ML-r2SCAN+rVV10 gives K₂PbZnSb₂ (P3m1, trigonal) a DOS at the Fermi level (SOC included) of 0.0239 per eV per atom.
ML-r2SCAN+rVV10 with HSE06 band edges gives a rhombohedral Al₂O₃(011̄2)/trigonal CaCd₂As₂(0001) heterostructure a band offset CBM(Al₂O₃) − CBM(CaCd₂As₂) of 3.29 eV.
ML-DFT (r2SCAN) gives LaRhGa2Al4 (P4/mmm) an imaginary dielectric function ε_2 (interband only) at 5 eV of 9.0.
ML-DFT (r2SCAN) predicts that CaYZn₂Al₂ (P3̄m1, trigonal) has an intensity reflection coefficient at 550 nm of 50.7 %.
ML-DFT (r2SCAN) gives Sc2GeIn3 (Cmmm) a ρλ product along the least favorable axis of 19.5 ×10⁻¹⁶ Ω m².
ML-r2SCAN+rVV10 and r2SCAN gives Ba₂Ca₃P₁₀H₂₀O₂₀ (P1, triclinic) a band strength A of the most intense IR absorption of 2703 km/mol.
ML-DFT (r2SCAN) gives CsCo₅GePt₂ (P6₃/mmc, hexagonal) an imaginary dielectric function ε_2 (interband only) at 1.25 eV of 23.6.
ML-r2SCAN+rVV10 and r2SCAN predicts that Sr₄Bi₂O (I4mm, tetragonal) has a polaron-renormalized hole effective mass of 0.49 m0.